Surrogate-model predictions

Formula; Functional; Remark; Result
HfMo2(100) (Fd-3m) grown on TiGa3(001) (I4/mmm); ML-r2SCAN+rVV10; -; work per unit area to separate the interface into two free surfaces 4.21 J/m2
Ba(110)/C54-type TiSi2(001) stack; ML-r2SCAN+rVV10; this method has passed no lab check, and failed one on pairs that react; reversible work per unit area to separate the interface into two free surfaces 1.63 J/m2
PdTe(10-10) (P63/mmc) grown on Pr2O2Te(103) (I4/mmm); ML-r2SCAN+rVV10; this method failed a lab check: work of separation; work per unit area to separate the interface into two free surfaces 0.62 J/m2
C2/m TiO(20-1) on I4/mmm SrGa4(112); ML-r2SCAN+rVV10; -; work per unit area to separate the interface into two free surfaces 1.52 J/m2
Mo(100) (Im-3m) grown on Ba3SnO(111) (Pm-3m); ML-r2SCAN+rVV10; -; work per unit area to separate the interface into two free surfaces 2 J/m2
Pb(111)/Ti-terminated Ti3AlC2(0001) stack; ML-r2SCAN+rVV10; this method has passed no lab check, and failed one on pairs that react; reversible work per unit area to separate the interface into two free surfaces 2.69 J/m2
Ca2Si(100) (Pnma) grown on SnO2(101) (P42/mnm); ML-r2SCAN+rVV10; -; work per unit area to separate the interface into two free surfaces 2.21 J/m2
RuAl(110)/LaInO3(100) stack; ML-r2SCAN+rVV10; this method failed a lab check: a work of adhesion's change between two substrates; reversible work per unit area to separate the interface into two free surfaces 2.18 J/m2
Ta5B6(010) (Cmmm) grown on BeAl2O4(010) (Pnma); ML-r2SCAN+rVV10; this method failed a lab check: work of separation; work per unit area to separate the interface into two free surfaces 1.53 J/m2
Nb4N5(100) (I4/m) grown on Nb3B4(001) (Immm); ML-r2SCAN+rVV10; -; work per unit area to separate the interface into two free surfaces 3.12 J/m2
ZrAl3(001) (I4/mmm) grown on TaRu(101) (P4/mmm); ML-r2SCAN+rVV10; -; work per unit area to separate the interface into two free surfaces 3.83 J/m2
NbIr3(111) (Pm-3m) grown on Co2FeAl(110) (Fm-3m); ML-r2SCAN+rVV10; -; work per unit area to separate the interface into two free surfaces 4.73 J/m2